A fitted model's guesses for materials that may not exist (not first-principles results).

According to ML-r²SCAN, Ga21Pd10Tb4 in C2/m, No. 12 has an E_form of -0.66 eV per atom.

At the ML-HSE06 level, NiGe2Br6 in Pa-3, No. 205 shows an estimated bandgap of 3.31 eV.

At the ML-r²SCAN level, a (101)-oriented surface of V7Fe in I4/mmm, No. 139 shows a surface energy σ of 2.78 J m⁻².

According to ML-RPBE, a (001)-oriented surface of InFe2O4 in C2/m, No. 12 has a ΔE_N (RPBE) of 1.69 eV.

According to ML-r²SCAN+rVV10 with HSE06 band edges, a film of calcium iodide (0001) on copper gallium diselenide (101) has a band offset VBM(CaI2) − VBM(CuGaSe2) of -1.41 eV.

At the ML-HSE06 level, NiW2Se4I2 in P-3m1 shows an estimated bandgap of 1.08 eV.

At the ML-r²SCAN level, Be20Li6Na4Ba5O30 in P4/ncc, No. 130 (temperature: 300) shows a directionally averaged lattice thermal conductivity κl at 300 K for a monoisotopic composition (Peierls–Boltzmann equation, r2SCAN) of 2.93 W/m-K.

At the ML-HSE06, on the structure from r²SCAN level, Pt5La2O13 in C2, No. 5 shows an electronic contribution to the relative permittivity at the HSE06 level of 5.90.

At the ML-r²SCAN level, In2GeTe4 in P42/m, No. 84 shows a r2SCAN-calculated ε_inf of 9.1.

At the ML-r²SCAN+rVV10 with HSE06 band edges level, P63/mmc MnTe(10-12) on I4/mmm Bi2O2Se(101) shows a band offset VBM(MnTe) − VBM(Bi2O2Se) of 1.37 eV.

According to ML-r²SCAN, CoTa2HfB3 in C2, No. 5 has a plasma frequency ωp of 2.44 eV.

At the ML-r²SCAN level, the (11-20) surface of HfZrN2 in R-3m shows a work function Φ of 2.62 eV.

According to ML-r²SCAN+rVV10 with HSE06 band edges, a film of lanthanum disilicate (011) on YCuO2 (11-20) has a band offset VBM(La2Si2O7) − VBM(YCuO2) of -1.87 eV.

According to ML-r²SCAN with HSE06 band edges, the LaRh2/4H-SiC (0001) metal-semiconductor junction (remark: this method failed a lab check) has a Schottky barrier Φn of 1.54 eV.

At the ML-r²SCAN with HSE06 band edges level, a Co_Mg center in Mg6SeS5 in C2/m, No. 12 (remark: further charges may be stable) shows an acceptor ionization energy (0/1-) of 2.73 eV.

At the ML-r²SCAN level, a (110)-oriented surface of ScSb in Fm-3m, No. 225 shows a surface energy σ of 0.91 J m⁻².

At the ML-r²SCAN level, La5Au2O2 in Fmmm shows a G-modulus of 18.2 GPa.

According to ML-r²SCAN, Ni5Al3Si5 in R3m has a resistivity ρ at 300 K of 7.7 μΩ cm.

According to ML-r²SCAN+rVV10, Y12Si5S28 in P1, No. 1 has a G-modulus of 33.1 GPa.

At the ML-r²SCAN level, ZnCa2N2 in I4/mmm, No. 139 shows an effective mass of holes of 0.94 mₑ.

At the ML model of a dielectric-dependent hybrid with spin–orbit coupling level, SrZr0.25Ti0.75O3/NaTaO3 on BaZrO3(001) (remark: this method failed a lab check) shows a band offset CBM(NaTaO3) − CBM(SrZr0.25Ti0.75O3) of 0.10 eV.

At the ML-r²SCAN level, the (201) surface of Y2TaRu5Si2 in P4/mbm shows a work function Φ of 3.97 eV.

According to ML-r²SCAN+rVV10, monolayer GaTe on Ca2N has a rigid work of separation of 1.48 J m⁻².

At the ML-HSE06 with spin–orbit coupling level, In0.375Al0.0625Ga0.5625As0.125Sb0.875/AlAs0.625Sb0.375 on AlP(001) (remark: this method failed a lab check) shows a band offset CBM(AlAs0.625Sb0.375) − CBM(In0.375Al0.0625Ga0.5625As0.125Sb0.875) of -0.02 eV.